This document contains no calculations or measurements, only machine-learned estimates of what each named method would give. Some random noise has been added.

According to ML-estimated r²SCAN, the segregation energy per atom (most stable interface position minus a position inside the semiconductor) for a single Sb atom replacing Si at the interface of Si(100) with an overlayer of PtGe$_{2}$ (remark: an idealized interface) equals about -0.9 eV.
The ML-estimated r²SCAN number for the segregation energy (negative when the best interface site is more stable than a site inside the semiconductor) of the Sn_Ge substitutional defect at the interface that Ge(110) forms with NiSi (remark: an idealized interface) is -0.33 eV.
Based on ML-estimated r²SCAN, the segregation energy (negative when the best interface site is more stable than a site inside the semiconductor) for the W interstitial at the interface that Ge(100) forms with Hf$_{2}$Ni (relaxed from COD 1524523) (remark: an idealized interface) is estimated at -2.99 eV.
The short answer is that the ML-estimated r²SCAN segregation energy for interstitial Ag at the boundary between Si(111) and a film of W$_{5}$Si$_{3}$ (remark: an idealized interface) is -2.5 eV.
With exchange and correlation described by ML-estimated r²SCAN, the interface segregation energy (referenced to the dopant inside the semiconductor, negative if the best interface site attracts it) for a single Be atom replacing Si at the Si(111) face beneath a layer of Mo$_{3}$Si (A15) (remark: an idealized interface) is about -2.3 eV.
We consider a single C atom replacing Si in the interfacial region of Pd$_{2}$Ga/Si(110) (remark: an idealized interface), for which the ML-estimated r²SCAN segregation energy (dopant energy at the best interface site minus that inside the semiconductor) is -0.7 eV.
Q: What is the ML-estimated r²SCAN interface segregation energy (lowest-energy interface site minus semiconductor bulk site) for a substitutional Mg atom at the buried interface of ErSi-covered Ge(110) (remark: an idealized interface)? A: -1.38 eV.
System: interstitial N at the Ge(111) face beneath a layer of Zr$_{2}$Si (relaxed from COD 2310931) (remark: an idealized interface); functional: ML-estimated r²SCAN; interfacial segregation energy (energy at the preferred interface site, taking the semiconductor interior as zero): -3.7 eV.
Question: For a single Cr interstitial placed at the YPd$_{3}$-on-Ge(100) interface (remark: an idealized interface), what is the interfacial segregation energy (energy at the preferred interface site, taking the semiconductor interior as zero) in ML-estimated r²SCAN? Answer: -1.40 eV.
In the ML-estimated r²SCAN description of an interface between Pd (fcc) and SiGe(110) containing an extra Au atom between lattice sites (remark: an idealized interface), the segregation energy is -3.06 eV.
Here the interface segregation energy (referenced to the dopant inside the semiconductor, negative if the best interface site attracts it) for the Ir/Si(100) heterointerface hosting Zn substituting for Si (remark: an idealized interface) is given by ML-estimated r²SCAN as about -1.9 eV.
The short answer is that the ML-estimated r²SCAN segregation energy per atom (most stable interface position minus a position inside the semiconductor) for a single Nb interstitial at the interface between Gd$_{3}$Si$_{5}$ and SiGe(100) (remark: an idealized interface) is about -2.0 eV.
